1. barium selenide (Fm-3m), substitutional oxygen impurity at the selenium site: ML-hybrid DFT (HSE06) (remark: further charges may be stable) E(1-/0) - E<sub>VBM</sub> 3.19 eV
2. Cu<sub>2</sub>SnSiAs<sub>4</sub> (I-4): ML-DFT (PBEsol) electrical resistivity at 300 K 35.9 μΩ-cm
3. film of Bi(0001) on B-terminated Mo<sub>2</sub>B(001): ML-r2SCAN+rVV10 (remark: this method failed a lab check) interfacial cleavage energy 1.14 J/m²
4. SrPu<sub>21</sub>Mo<sub>2</sub>O<sub>13</sub> (P1): ML-DFT (r2SCAN) electrical resistivity at 300 K 163 μΩ-cm
5. Mg<sub>2</sub>NF(001) covered by TaON(11-1): ML-r2SCAN+rVV10 with HSE06 band edges valence band offset of TaON with respect to Mg<sub>2</sub>NF -0.76 eV
6. ScZr<sub>6</sub>N (P-1), neutral nitrogen vacancy defect, μ_N at the N-rich limit: ML-DFT (r2SCAN) formation energy E<sub>f</sub> 4.19 eV
7. Zn<sub>4</sub>Cd<sub>9</sub>Hg<sub>2</sub>Te<sub>15</sub> (Iba2): ML-hybrid DFT (HSE06) predicted band gap E<sub>g</sub> 1.36 eV
8. C<sub>14</sub>H<sub>10</sub>CdO<sub>6</sub> (P2/c): ML-r2SCAN+rVV10 bulk modulus B 22.4 GPa
9. Sr<sub>2</sub>Mn<sub>4</sub>InBi<sub>3</sub> (P-4m2): ML-hybrid DFT (HSE06) predicted band gap E<sub>g</sub> 0.00 eV
10. amorphous Ta40Ga24Ge21Ba15 oxide: ML-DFT (r2SCAN) (remark: a learned potential made the glass) dielectric constant κ (static) 12.8
11. amorphous (SiO<sub>2</sub>)<sub>0.733</sub>(TiO<sub>2</sub>)<sub>0.22</sub>(Al<sub>2</sub>O<sub>3</sub>)<sub>0.047</sub>: ML-DFT (r2SCAN) (remark: a learned potential made the glass) formation energy -2.96 eV per atom
12. film of Co(0001) on Ca-terminated CaTiO<sub>3</sub>(010): ML-r2SCAN+rVV10 with HSE06 band edges Schottky barrier to the conduction band 0.88 eV
13. Zr2Sc2Co5B6 (C2/m), neutral Zr vacancy, Zr-rich: ML-DFT (r2SCAN) formation energy E<sub>f</sub> 4.60 eV
14. IrMoTe<sub>4</sub> (Cm): ML-hybrid DFT (HSE06) predicted band gap E<sub>g</sub> 0.12 eV
15. YMgCo<sub>4</sub>(100) slab (F-43m): ML-DFT (r2SCAN) surface energy γ 1.74 J/m²
16. SrNiC (P4<sub>2</sub>/mmc): ML-DFT (r2SCAN) predicted band gap E<sub>g</sub> 0.00 eV